Output of a DFT surrogate for known or invented materials.

We ran ML-r2SCAN+rVV10 with HSE06 band edges on WSSe monolayer (Se side down) contacted by NiTe2 (remark: this method failed a lab check) and found that its n-type Schottky barrier height is 1.25 eV. When ScRuGa2 [Pnma, orthorhombic] is calculated with ML-r²SCAN, the estimated band gap E_g is 0.00 eV. When Th28Pb21W2N15 [P2/m] is calculated with ML-r2SCAN+rVV10, the bulk elastic modulus is 85 GPa. When the (10-12) surface of V2AlN [P63/mmc] is calculated with ML-GGA-PBEsol, the vacuum work function is 3.89 eV. We ran ML-r²SCAN on SrLa7Al14Zn2Ag37 [P3m1, trigonal] and found that its formation energy per atom is -0.25 eV per atom. We ran ML-r2SCAN with HSE06 band edges on the point defect S_Sc in K2TlY2ScS6 [C2/m, monoclinic] (growth conditions most conducive to defect formation) (remark: further charges may be stable) and found that its energy of defect formation with the Fermi level at the gap centre is 1.84 eV. We ran ML-r2SCAN+rVV10 on Zr9H16N2O3 [P-1, triclinic] and found that its estimated band gap E_g is 0.00 eV. When amorphous Ge15Te13Se72 is calculated with ML-r2SCAN+D3 (remark: a learned potential made the glass), the estimated energy gap excluding band tails is 1.52 eV. When Ag2YGe2 (112) [I4/mmm, tetragonal] is calculated with an ML model of the study of adsorption in HSE06 (starting from r2SCAN+rVV10's structures), the oxygen adsorption energy calculated with the HSE06 hybrid functional is -0.36 eV. When amorphous Si0.64Y0.2Ta0.16O1.98 is calculated with ML-HSE (remark: a learned potential made the glass), the estimated gap with tail states is 5.32 eV. We ran ML-r2SCAN and r2SCAN+rVV10 on AgGa3As2Te2 [P-4m2, tetragonal] and found that its static k value is 13.4. When ordered Rb2CeCuBr1.5Cl5.5 [P63/m, hexagonal] is calculated with ML-r2SCAN+U+rVV10 and HSE06, the electronic dielectric constant is 3.43. We ran ML-r2SCAN+rVV10 with HSE06 band edges on In on As's site in In2GeAs4Se10 [P42/mbc] (in the growth that favours it most) (remark: further charges may be stable) and found that its energy of defect formation with the Fermi level at the gap centre is 0.39 eV. We ran ML-r2SCAN+rVV10 on Cs2Pt3SnTe6 [R-3m, rhombohedral] and found that its bulk elastic modulus is 27.4 GPa. We ran ML-r2SCAN with HSE06's shift on amorphous Hf62Si33Al5 oxide (remark: a learned potential made the glass; this method failed a lab check) and found that its estimated optical band gap E_g from the Tauc plot is 5.80 eV. When the (100) surface of LaPu3Si4 [Pm-3m] is calculated with ML-RPBE, the ΔE_C (RPBE) is 2.25 eV. When amorphous In0.75Sn0.25O1.625 is calculated with ML-r2SCAN+rVV10 (remark: a learned potential made the glass), the density is 6.82 g cm⁻³. When Cu3BiMoPt2O9 [Cmmm, orthorhombic] is calculated with ML-r²SCAN, the bulk elastic modulus is 179 GPa. When amorphous Hf60Ta19Y13La8 oxide is calculated with ML-r2SCAN+rVV10 (remark: a learned potential made the glass), the tensile modulus is 128 GPa. When the Al0.5625Ga0.4375P/AlAs interface, (110) orientation, at the in-plane lattice constant of GaAs is calculated with ML-HSE06 with spin–orbit coupling (remark: this method failed a lab check), the conduction band lineup (second layer measured from the first layer) is 0.09 eV. When YRh2 [Fd-3m] is calculated with ML-r²SCAN, the intrinsic resistivity at 300 K is 27.2 μΩ-cm. When a hexagonal C(0001) contact to Al5C3N(0001) is calculated with ML-r2SCAN+rVV10 with HSE06 band edges (remark: this method failed a lab check), the n-type Schottky barrier height is 1.65 eV. When an Al(110) contact to Er2SiO5(11-1) (C2/c) is calculated with ML-r2SCAN+rVV10 with HSE06 band edges (remark: this method failed a lab check; 4f levels left out), the n-type Schottky barrier height is 1.64 eV. When Zn2MoO5 [C2, monoclinic] is calculated with ML-r²SCAN, the formation energy per atom is -1.84 eV per atom.